Estimates, from a fitted model

# ML-estimated mean atomic volume [Å³]; ML-estimated total thermal conductivity [W/(m K)]
Ru2Al9, 15.72 13.0
HoKP4O12, 13.52 1.96
ZnBaSe2, 27.4 1.06
Fe8Sm7CaO24, 11.68 4.13
ScICl2F6 (Cmce), 19.30 0.94
AlH8C3NF3, 9.40 2.22
Pb2MoMnO6, 13.55 1.37
SrGa2Si2, 22.0 6.6
Li2CsH4As2NO8, 13.00 1.03
InSb0.11As0.89 (F-43m), 28.6 8.8
NaK3GeO4, 17.09 1.29
Rb2PdF4, 20.0 1.44
Yb2BaTe4, 34.5 0.86
H4Hg3W2O11, 12.27 1.23
Cs2PS3, 33.2 0.71
HfAgBiSe4, 25.5 0.58
YbP4HO12, 12.67 3.30
Ba2ScSbSe5, 28.8 0.61
Li3RbSiO4, 11.75 1.62
Au3NdO6 (C2/m), 13.76 4.45
Cr2ZnH4S9, 17.38 1.77
Ru2Ga3K4Br21, 32.6 0.60
As4Cl3F37, 14.51 1.11
N3.68Br0.32S4O3, 16.86 2.41
Pd7Al16Lu6, 17.53 21.3
ZnGeSe2O4, 16.28 2.49
HSC4Cl3, 16.95 2.07
Sn2KF5 (P42/nbc), 18.58 0.97
CdRbI3, 39.9 0.372
RbCaPSe4 (Pnma), 29.8 0.95
NaH4Bi3ClS4, 19.85 0.70
WSn3Li2O7, 15.32 1.91